Machine-learning estimates, not calculations

Nb3Au(110) (Pm-3n) deposited on HfMo2(110) (Fd-3m) by surrogate r2SCAN+rVV10 → work of separation 5.7 J m-2
TaSe3(001) (P2_1/m) deposited on ZrTe2(0001) (P-3m1) by surrogate r2SCAN+rVV10 → work of separation 0.3 J m-2
ThGe(100) (Fm-3m) deposited on SrSe(100) (Fm-3m) by surrogate r2SCAN+rVV10 (remark: this method failed a lab check: work of separation) → work of separation 1.3 J m-2
Th(100) (Fm-3m) deposited on BaCu2O2(001) (I4_1/amd) by surrogate r2SCAN+rVV10 (remark: this method failed a lab check: work of separation) → work of separation 2.3 J m-2
Ac(111) (Fm-3m) deposited on Pt(111) (Fm-3m) by surrogate r2SCAN+rVV10 → work of separation 4.2 J m-2
P63/mcm Zr5Al3C(10-10) on Fm-3m LiH(100) by surrogate r2SCAN+rVV10 (remark: this method failed a lab check: work of separation) → work of separation 0.9 J m-2
Pt(100) (Fm-3m) deposited on YZn(110) (Pm-3m) by surrogate r2SCAN+rVV10 → work of separation 4.9 J m-2
Pnma Ni2Si(001) on I4/m Ti5Te4(110) by surrogate r2SCAN+rVV10 → work of separation 1.7 J m-2
IrO2(100) (P4_2/mnm) deposited on Rb2Se(110) (Fm-3m) by surrogate r2SCAN+rVV10 (remark: this method failed a lab check: work of separation) → work of separation 1.2 J m-2
Tb(0001) (P6_3/mmc) deposited on NiSb(10-11) (P6_3/mmc) by surrogate r2SCAN+rVV10 → work of separation 3.4 J m-2
Pm-3m NdCd(110) on Fd-3m YPt2(111) by surrogate r2SCAN+rVV10 → work of separation 2.9 J m-2
P63mc MoN(11-20) on F-43m AlAs(110) by surrogate r2SCAN+rVV10 (remark: this method failed a lab check: work of separation) → work of separation 1.8 J m-2